ML-r2SCAN meta-GGA gives the (01-15) face of BaY2O [R-3m] a vacuum work function of 2.6 eV.
ML-DFT (PBEsol) gives the (10-10) face of SrPt2O6 [P-31m] a vacuum work function of 5.7 eV.